Estimated by a model fitted to DFT

Calculations on the K–Cd complex (Kᵢ–Cd_Hf) in baddeleyite-type hafnia with ML-HSE06 hybrid DFT yield an E_bind (Cd_Hf[0] + Kᵢ[+1] → (Cd_Hf–Kᵢ)[+1], energy released on pairing) of 0.54 eV.
With ML-HSE06 hybrid DFT, we obtain for the K–H complex (Kᵢ–Hᵢ) in sapphire (aluminum oxide) an E_bind (Hᵢ[-1] + Kᵢ[+1] → (Hᵢ–Kᵢ)[0], energy released on pairing) of 0.97 eV.
With ML-predicted HSE06 hybrid DFT, we obtain for the Be–B complex (Beᵢ–B_In) in cubic indium(III) phosphide (F4̄3m) an E_bind (neutral pair from neutral constituents, energy released on pairing) of 0.8 eV.
With ML-predicted HSE06 hybrid DFT, we obtain for a vanadium interstitial defect next to Ti at the Y position in cubic yttria an E_bind (Ti_Y[+1] + vanadiumᵢ[+2] → (Ti_Y–vanadiumᵢ)[+3], energy released on pairing) of 0.03 eV.
With surrogate HSE06 hybrid DFT, we obtain for Sr on Sn's site next to Zn on Sn's site in α-SnO (P4/nmm) an E_bind (Fermi level at the conduction band minimum, energy released on pairing) of 0.11 eV.
Calculations on the vacancy–As complex (V_Ti–As_Ti) in tetragonal STO with ML-estimated HSE06 hybrid DFT yield an E_bind (As_Ti[-1] + V_Ti[-4] → (As_Ti–V_Ti)[-5], energy released on pairing) of -0.11 eV.
With ML-HSE06 hybrid DFT, we obtain for Si on Zr's site next to interstitial O in HfZrO4 (Pc) (an ordered alloy) an E_bind (Si_Zr[0] + Oᵢ[+2] → (Si_Zr–Oᵢ)[+2], energy released on pairing) of 1.21 eV.
Calculations on Na on Mg's site next to Se on O's site in MgO (Fm-3m) with ML-estimated HSE06 hybrid DFT yield an E_bind (Na_Mg[0] + Se_O[+2] → (Na_Mg–Se_O)[+2], energy released on pairing) of 1.8 eV.
With estimated HSE06 hybrid DFT, we obtain for the C–B complex (Cᵢ–B_Si) in β-silicon nitride (P6₃/m) an E_bind (Fermi level at the valence band maximum, energy released on pairing) of 2.86 eV.
With ML-HSE06 hybrid DFT, we obtain for the Si–Ga complex (Si_C–Ga_C) in 4H-silicon carbide an E_bind (Fermi level at the conduction band minimum, energy released on pairing) of -0.15 eV.
With surrogate HSE06 hybrid DFT, we obtain for the B–B complex (B_W–B_W) in 2H-tungsten diselenide (P6₃/mmc) an E_bind (B_W[-2] + B_W[-2] → (B_W–B_W)[-4], energy released on pairing) of -1.15 eV.
Calculations on a vanadium interstitial defect next to substitutional Cl in c-silicon with estimated HSE06 hybrid DFT yield an E_bind (Cl_Si[0] + vanadiumᵢ[+1] → (Cl_Si–vanadiumᵢ)[+1], energy released on pairing) of 1.71 eV.